Every entry in this file is a machine-learned estimate of what the listed functional would return, not a calculated or measured result. Some random noise has been added.

The entry for Ga(010) on fluorite-type ThO2(110) with 10.9 atoms of B per square nanometre between them (remark: not checked against measurements) records the ML-predicted r2SCAN relaxed adhesion energy (work per area to split the interface, minimized over which surface keeps the impurity) as about 0.9 J/m2.
According to ML-predicted HSE06, the neutral-pair binding energy for an extra Li atom between lattice sites as a nearest neighbour of B on a host lattice site in Ge (Fd-3m) equals about 1.0 eV.
The predicted work of separation after relaxation for In(101)/VC(110) (rock salt structure) with a sheet density of 8.3e14 Mg atoms per cm² between film and substrate (remark: this method has passed no lab check, and failed one on pairs that react), using ML-predicted r2SCAN+rVV10, is 1.7 J/m².
Within the ML-predicted HSE06 approximation, the trapping energy (energy released when the neutral cluster binds one more neutral interstitial) for one Ag atom in an interstitial position attached to a vacancy with four N on neighbouring lattice sites in Si takes the value 2.3 eV.
With the ML-predicted r2SCAN functional, the interfacial dopant segregation energy for one Cl atom in an interstitial position at the boundary between Si(110) and a film of Y (remark: an idealized interface) works out to -3.84 eV.
[ML-predicted HSE06] The pair binding energy (neutral charge states, negative if unbound) for SiGe (F-43m) containing Hf on the Ge sublattice and Zr occupying one Ge site as nearest neighbours is 0.81 eV.
With ML-predicted r2SCAN, the interfacial segregation energy for the Al_i defect at the plane of contact between V3Ge (relaxed from COD 1538974) and Si(110) (remark: an idealized interface) is about -2.5 eV.
Q: What is the ML-predicted HSE06 overall binding energy for a single SeP3V defect in germanium (remark: all defects neutral)? A: 6.8 eV.
Turning to Cl at an interstitial site where ZrCu5 (relaxed from COD 1524372) meets Si(111) (remark: an idealized interface), the ML-predicted r2SCAN segregation energy (energy change on moving the dopant from inside the semiconductor to its most stable interface site) amounts to -1.6 eV.
When a vacant site bordered by one As and one Sb in substitutional positions in Ge is treated with ML-predicted HSE06, the total association energy (energy released when the vacancy and all dopants come together, all species neutral) is 3.3 eV.
The ML-predicted HSE06 data give the neutral-pair binding energy (positive when the pair is more stable than its separate neutral parts) for the nearest-neighbour configuration of the Al_i defect and F substituting for Se in bulk 2H-WSe2 as about 2.0 eV.
For lithium niobate-type LiTaO3(10-10) covered first with Al at an areal density of 12.8 nm^-2 and then with Au(001) (remark: not checked against measurements), the ML-predicted r2SCAN separation energy per unit area (after relaxation, impurity kept on the side that minimizes the energy) is 1.1 J/m2.
Modelling Ta(110) bonded to ZrO2-ended BaZrO3(001) (cubic perovskite structure) with C impurities at 2.8e14 cm⁻² in between (remark: this method failed a lab check: a work of adhesion's change between two substrates) with ML-predicted r2SCAN+rVV10, one finds that the work of separation (relaxed, with the impurity staying on whichever surface gives the lower energy) is about 1.6 J/m2.
